These notes report only estimates from a machine-learned model of what the named methods would give, not calculations or measurements. Some random noise has been added.

ML-predicted r2SCAN+rVV10 predicts the relaxed work of adhesion for Ni(111)/BaF2(111) (fluorite structure) with a sheet density of 7.6e14 Mn atoms per cm² between film and substrate (remark: this method failed a lab check: a work of adhesion's change between two substrates) to be 1.3 J/m2.
Question: For NiAl(110)/TaN(110) (rock salt structure) with O at an areal density of 8.6 nm^-2 between film and substrate (remark: not checked against measurements), what is the relaxed work of separation (impurity left on the energetically preferred surface) in ML-predicted r2SCAN? Answer: 0.03 J/m².
The predicted pair binding energy for a single Al atom replacing Te directly beside vanadium occupying one Te site in monolayer MoTe2 (remark: all defects neutral), using ML-predicted HSE06, is 1.1 eV.
ML-predicted HSE06 predicts the defect-defect binding energy for one Co atom in an interstitial position with H at a site normally held by Si as its nearest neighbour in SiGe (remark: all defects neutral) to be 2.51 eV.
Question: For the P_O substitutional defect next to the Cr_i defect in tetragonal SrTiO3, what is the binding energy (neutral pair relative to its separate neutral parts, positive if bound) in ML-predicted HSE06? Answer: 3.5 eV.
As for the 1NN complex of Fe substituting for Si with substitutional P on the Ge site in SiGe (F-43m), the pair binding strength (energy by which the neutral pair lies below its separate neutral constituents) with ML-predicted HSE06 comes out at 1.9 eV.
The ML-predicted HSE06 stepwise interstitial binding energy for interstitial Cr added to a vacancy decorated with four Sn on adjacent substitutional sites in Si (remark: all defects neutral) is 1.6 eV.
For Au(111)/VC(001) (rock salt structure) with C impurities at 8.2e14 cm⁻² between film and substrate (remark: this method has passed no lab check, and failed one on pairs that react), the relaxed interfacial work of separation expected from ML-predicted r2SCAN+rVV10 is about 0.79 J/m².
Our ML-predicted HSE06 estimate of the full dissociation energy (cost of separating the cluster into a vacancy and individual dopants, all neutral) for a single Bi2NV defect in Ge is 5.0 eV.
